Approximate values: calculated results with some random noise added.

Note on fluorine replacing oxygen next to a zirconium vacancy defect in monoclinic zirconium(IV) oxide (P21/c) (remark: F_O–v_Zr can rearrange into a lower defect): lowest energy found at a separation of 3.61 Å relative to the nearest-neighbor pair (charge state -3) with approximate DFT (r2SCAN) is about 0.66 eV.
System: Mo on W's site next to a vacancy of S in 2H-WS2 (P63/mmc); functional: approximate DFT (r2SCAN); lowest energy found at a separation of 3.96 Å relative to the nearest-neighbor pair (charge state 0): about 0.1 eV.
The table lists the approximate DFT (r2SCAN) lowest energy found at a separation of 4.5 Å relative to the nearest-neighbor pair (charge state -1) for Mg on Ga's site next to Sc on Ga's site in wurtzite GaN (P63mc) as 0.1 eV.
Using approximate DFT (r2SCAN), we find that the lowest energy found at a separation of 3.96 Å relative to the nearest-neighbor pair (charge state 0) for magnesium replacing zirconium next to an oxygen vacancy defect in m-zirconium(IV) oxide is 0.95 eV.
Modelling phosphorus replacing nitrogen next to scandium replacing gallium in wurtzite gallium mononitride with approximate DFT (r2SCAN), one finds that the lowest energy found at a separation of 3.23 Å relative to the nearest-neighbor pair (charge state 0) is about -0.52 eV.
If you need the lowest energy found at a separation of 4.8 Å relative to the nearest-neighbor pair (charge state -1) for an oxygen–scandium divacancy in cubic scandium sesquioxide, approximate DFT (r2SCAN) gives about 1.1 eV.
Approximate DFT (r2SCAN) | yttrium replacing aluminum next to yttrium replacing aluminum in wurtzite aluminium nitride (P63mc) | lowest energy found at a separation of 4.37 Å relative to the nearest-neighbor pair (charge state 0) | -0.3 eV
In the case of nitrogen replacing oxygen next to tantalum replacing hafnium in monoclinic hafnium(IV) oxide (P21/c), the lowest energy found at a separation of 4.36 Å relative to the nearest-neighbor pair (charge state 0) from approximate DFT (r2SCAN) is 0.43 eV.
At the approximate DFT (r2SCAN) level, the lowest energy found at a separation of 4.45 Å relative to the nearest-neighbor pair (charge state -2) for In on Hf's site next to N on O's site in monoclinic HfO2 (P21/c) is about 0.1 eV.
Next is beryllium replacing gallium next to chlorine replacing oxygen in β-gallium sesquioxide (C2/m), where approximate DFT (r2SCAN) puts the lowest energy found at a separation of 3.3 Å relative to the nearest-neighbor pair (charge state 0) at about 1.08 eV.
The approximate DFT (r2SCAN) value of the lowest energy found at a separation of 3.64 Å relative to the nearest-neighbor pair (charge state -2) for sulfur replacing nitrogen next to an aluminum vacancy defect in wurtzite aluminium nitride (remark: S_N–v_Al can rearrange into a lower defect) is 2.05 eV.
The predicted lowest energy found at a separation of 3.88 Å relative to the nearest-neighbor pair (charge state 0) for N on O's site next to Ta on Zr's site in monoclinic ZrO2 (P21/c), using approximate DFT (r2SCAN), is about 0.27 eV.
Q: What is the approximate DFT (r2SCAN) lowest energy found at a separation of 4.24 Å relative to the nearest-neighbor pair (charge state +1) for yttrium replacing titanium next to an oxygen vacancy defect in anatase titanium(IV) oxide (remark: Y_Ti–v_O(+1) is lower with its parts further apart)? A: 0.25 eV.
This section concerns nitrogen replacing oxygen next to yttrium replacing hafnium in monoclinic hafnium(IV) oxide (P21/c), whose lowest energy found at a separation of 3.84 Å relative to the nearest-neighbor pair (charge state -2) in approximate DFT (r2SCAN) is -0.1 eV.
Property: lowest energy found at a separation of 4.56 Å relative to the nearest-neighbor pair (charge state -1); system: aluminum replacing zirconium next to hafnium replacing zirconium in m-zirconium(IV) oxide; approximate DFT (r2SCAN) value: about -0.02 eV.
